Q: What does ML-HSE06 give for Rb₃ICl₂ [P3̄m1]?
A: The estimated E_g is 4.9 eV.

Task: estimate the ML-r2SCAN result for the lanthanum gallium nitride LaGaN₂ [R3̄m] (for T = 300 K).
Answer: isotopically pure κ_ph 3.2 W/(m·K)

Q: What does ML-r2SCAN+rVV10 give for amorphous La56Hf35Zr9 oxide (remark: a learned potential made the glass)?
A: The elastic modulus (E) is 100 GPa.

Q: What does an ML model of a dielectric-dependent hybrid with spin–orbit coupling give for the Pb₀.₅Sr₀.₅SnO₃/Ba₀.₅Ca₀.₅SnO₃ heterojunction grown on Ba₀.₅Sr₀.₅TiO₃(001) (remark: this method failed a lab check)?
A: The valence band offset (Sr₀.₅Pb₀.₅SnO₃ relative to Ca₀.₅Ba₀.₅SnO₃) is 1.3 eV.

Q: What does ML-r2SCAN+rVV10 give for Cmcm FeAl6(111) on R-3m Ba2NF(10-14) (remark: this method failed a lab check)?
A: The separation work is 1.6 J m⁻².

Task: estimate the ML-r2SCAN result for quaternary Heusler CoFeMnSi (remark: without LO-TO splitting).
Answer: highest optical phonon frequency at Γ 345 cm-1

Q: What does an ML model of a dielectric-dependent hybrid with spin–orbit coupling give for Sr0.5Pb0.5Zr0.75Hf0.25O3/CaHfO3 on BaHf0.75Sn0.25O3(001) (remark: this method failed a lab check)?
A: The conduction band offset (CaHfO₃ relative to Sr₀.₅Pb₀.₅Zr₀.₇₅Hf₀.₂₅O₃) is 1.0 eV.

Q: What does ML-r2SCAN+rVV10 with HSE06 band edges give for a film of MgAl₂O₄(110) on hexagonal MoTe₂(0001)?
A: The valence band offset (MgAl₂O₄ relative to MoTe₂) is -2.7 eV.

Task: estimate the ML-r2SCAN result for the silver zinc manganese selenide AgZn₂MnSe₄ [I4̄2m].
Answer: shear modulus 13 GPa

Task: estimate the ML-r2SCAN on a learned potential's paths result for Au migration by the interstitial mechanism in Nb3Au [Pm-3m] (path: the easiest).
Answer: E_mig 0.4 eV

Q: What does ML-r2SCAN give for the tin hafnium nitride Sn₃Hf₆N₄ [P6₃/mmc]?
A: The estimated E_g is 0.0 eV.

Task: estimate the ML-r2SCAN with HSE06 band edges result for the AlN(101̄0)–C₄₉-TiSi₂ interface (remark: this method failed a lab check).
Answer: E_c − E_F at the interface 2.3 eV

Task: estimate the ML-r2SCAN+rVV10 result for K2HBr [Pnma].
Answer: hole effective mass 7 m_0

Q: What does ML-r2SCAN+rVV10 with HSE06 band edges give for the YH₂(111)/Ba₂NF(101̄4) contact (remark: this method failed a lab check)?
A: The E_c − E_F at the interface is 0.2 eV.

Task: estimate the ML-r2SCAN result for the (010) surface of Sr-Ag-Ti compound SrAgTi₄ [Cmcm].
Answer: vacuum work function 2.8 eV

Task: estimate the ML-r2SCAN result for the Ti₃Lu₂O₇Se₂(201̄) surface [P2₁/m].
Answer: IP 6.0 eV